Gd<sub>3</sub>DyGa<sub>18</sub>Si<sub>2</sub>Pd<sub>2</sub> (R32) was studied in ML-r²SCAN, where its Poisson's coefficient ν equals 0.272.

Within ML-r2SCAN+rVV10, C<sub>7</sub>H<sub>8</sub>SbN<sub>4</sub>O<sub>3</sub> (P-1) is found to have a Poisson's coefficient ν of 0.305.

RbNdO<sub>2</sub> (P6<sub>3</sub>/mmc) was studied in ML-r²SCAN, where its Poisson's coefficient ν equals 0.275.

Within ML-r²SCAN, rhombohedral Cu$_{16}$DyNd$_7$Sn$_{16}$ (R-3m, rhombohedral) is found to have a Poisson's coefficient ν of 0.293.

Ni<sub>2</sub>Pt<sub>6</sub>Ga (P4<sub>2</sub>/mnm) was studied in ML-r²SCAN, where its Poisson's coefficient ν equals 0.351.

Ra<sub>2</sub>ScAg<sub>3</sub>Bi<sub>4</sub> (P-4m2) was studied in ML-r2SCAN+rVV10, where its Poisson's coefficient ν equals 0.331.

Within ML-r²SCAN, Ge4O7 (P-1) is found to have a Poisson's coefficient ν of 0.233.

Ti<sub>2</sub>Fe<sub>2</sub>Mg (Immm) was studied in ML-r²SCAN, where its Poisson's coefficient ν equals 0.348.

Ba<sub>2</sub>CaRh<sub>4</sub>Sb<sub>3</sub> (P-4m2) was studied in ML-r²SCAN, where its Poisson's coefficient ν equals 0.349.

SrMgInGa<sub>2</sub> (Imm2) was studied in ML-r²SCAN, where its Poisson's coefficient ν equals 0.205.

Ho<sub>3</sub>WRh<sub>7</sub> (Cmcm) was studied in ML-r²SCAN, where its Poisson's coefficient ν equals 0.336.

Ba<sub>2</sub>ZnSbAs (P2<sub>1</sub>/m) was studied in ML-r2SCAN+rVV10, where its Poisson's coefficient ν equals 0.288.

Within ML-r2SCAN+rVV10, RbBi3As4S24 (R3m) is found to have a Poisson's coefficient ν of 0.273.

Sc2Ge3 (Cmcm) was studied in ML-r²SCAN, where its Poisson's coefficient ν equals 0.285.

MgGe2O4 (Cmcm) was studied in ML-r2SCAN+U, where its Poisson's coefficient ν equals 0.304.

SrRhAs<sub>3</sub> (I4mm) was studied in ML-r²SCAN, where its Poisson's coefficient ν equals 0.329.

Ca<sub>6</sub>TaO<sub>8</sub> (Fm-3m) was studied in ML-r²SCAN, where its Poisson's coefficient ν equals 0.229.

Within ML-r²SCAN, Ga<sub>9</sub>Ag<sub>2</sub>Ge<sub>2</sub>C (Amm2) is found to have a Poisson's coefficient ν of 0.323.

Within ML-r²SCAN, Ta<sub>4</sub>VPd<sub>3</sub> (Pmmm) is found to have a Poisson's coefficient ν of 0.365.

Within ML-r2SCAN+rVV10, InHfSbS<sub>5</sub> (Pnma) is found to have a Poisson's coefficient ν of 0.244.

Mn5Te4 (I4/m) was studied in ML-r²SCAN, where its Poisson's coefficient ν equals 0.283.

TmOsB<sub>4</sub> (Pbam) was studied in ML-r²SCAN, where its Poisson's coefficient ν equals 0.188.

Within ML-r²SCAN, Y<sub>3</sub>NiPd<sub>2</sub>Zn<sub>3</sub> (P4/nmm) is found to have a Poisson's coefficient ν of 0.370.

Within ML-r2SCAN+rVV10, NiSn<sub>5</sub>Se<sub>6</sub> (C2/m) is found to have a Poisson's coefficient ν of 0.280.